Estimates, from a fitted model

Columns: ML-estimated ionization energy [eV]; ML-estimated band gap [electronvolts]; ML-estimated shear modulus [GPa]; ML-estimated bulk modulus K [gigapascals]; ML-estimated heat of formation [eV/atom]
CH5N2SnCl3, 6.83 3.4 6.0 11.2 -0.49
Sn6Cu2Cs2N3Cl21, 6.60 2.3 7.4 16.1 -1.06
CsTl2RhF6, 4.85 2.7 14 34.3 -2.10
Ba0.99La0.01SnO3, 6.62 3.3 100 170 -2.59
Zn1.32Sn0.68N2, 5.70 1.4 73 141 -0.14
SnBaN2, 3.64 1.7 41 89 -0.52
Be2Ge, 4.42 0.9 100 101 -0.09
SnP2H5CBr3, 6.19 2.6 5.6 10.7 -0.32